Estimates, from a fitted model

ML-estimated formation enthalpy [eV/atom]
Rb3MnH5: -0.25
CaSb6: -0.29
ErSI: -2.04
Nb2Si: -0.61
HgBiO2Cl: -1.02
EuSiC3: -0.29
Ti5N4: -1.71
SbS0.38Se0.62F: -1.19
Mg(GaH4)2: 0.00
HgS3V: -0.63
HfAl0.22Zn2.78: -0.31
Te3Hg: -0.08
Na6AlPd3Cl15: -1.57
Sr3Se4: -1.93
LiYH4: -0.58
P5Rh: -0.48
Eu2Sn2S7: -1.26
Sm2Mn2Al4SeO10: -3.14
YbRh: -0.73
K1.95Cs0.05PbCl6: -1.51
Ag2NiSnSe4: -0.28
KGdH4: -0.52
GaInF6: -2.91
TbP5: -0.65
Nd6ErScO12: -3.78
Imma GeBr3: -0.72
Ho2TeO6: -2.86
Rh2MnAl: -0.72
NaRh: 0.10
NbBi2S8: -0.47
Zn3SeO6: -1.45
Zr3Ga2Se9: -1.23